# Surrogate-model predictions for real and hypothetical materials (not first-principles results)

ML-r2SCAN gives the interface between SrSi$_3$ and a-Al$_2$O$_3$, interfacial oxygen 2 nm⁻² (remark: a learned potential made the glass; this method failed a lab check) a WF_eff of 3.54 eV. ML-r2SCAN gives the (100) face of Cd$_2$MgTeSe$_2$ (No. 36) an E$_{vac}$ − E$_{VBM}$ of 6.18 eV.